Values estimated by a neural network (not first-principles results)

Calculations on the Fe_Hf defect in CeHf3O8 in P1 with an ML model of the study of a defect (r²SCAN, against HSE06's band edges) (remark: further charges may be stable) yield a mid-gap defect formation energy in the most favourable chemical-potential limit of 1.78 eV.

With ML-r²SCAN, we obtain for SrLaRu2Ge2 in P4mm a ΔE_f of -0.64 eV/atom.

With ML-r²SCAN+rVV10, we obtain for C16H14N4O3S in P-1 a ΔE_f of -0.09 eV/atom.

With ML-r²SCAN+rVV10 with HSE06 band edges, we obtain for cubic InP(111)B covered by cubic ScS(100) (remark: this method failed a lab check) an n-type Schottky barrier of 0.13 eV.